# Values estimated by a neural network for known or invented materials (not calculations)

C16H24Br2O8 (space group P-1), H migration by the interstitial mechanism, charge: 2, path: the easiest by ML-HSE06 on a learned potential's paths → migration barrier 0.47 eV